{"formula": "CsZnBr3", "sg": "P63/mmc", "case": "Al on Zn's site", "xc": "ML-hybrid DFT (HSE06)", "remark": "further charges may be stable", "transition level above valence band (+1/0) [eV]": 3.5}
{"formula": "non-crystalline Si–B–Sr–Mg–O–N (21.4 at.% Si, 10.3 at.% B, 8.6 at.% Sr, 2.6 at.% Mg, 33.2 at.% O and 24 at.% N)", "xc": "ML-r2SCAN+rVV10", "remark": "a learned potential made the glass", "density [g/cm³]": 3.0}
{"formula": "Ge₂AsSe₂", "sg": "#166", "case": "(11-20) face", "xc": "ML-DFT (r2SCAN)", "surface energy [J/m2]": 0.3}
{"formula": "SbSeCl", "sg": "#156", "xc": "ML-DFT (r2SCAN)", "shear modulus [GPa]": 10}
{"formula": "body-centered cubic Na (110) on a zircon-type HfSiO₄ (101) substrate", "xc": "ML-r2SCAN+rVV10", "remark": "this method failed a lab check", "work of separation [J/m²]": 1.1}
{"formula": "Ho/ZnO (0001)", "xc": "ML-DFT (r2SCAN)", "interface energy [J/m²]": -7.1}
{"formula": "Nb2AlC on Ge(111)", "xc": "ML-r2SCAN with HSE06 band edges", "remark": "this method failed a lab check", "electron barrier [eV]": 0.5}
{"formula": "Ba₂LaNbO₆", "sg": "#12", "xc": "ML-r2SCAN+U and HSE06", "electronic permittivity": 4.2}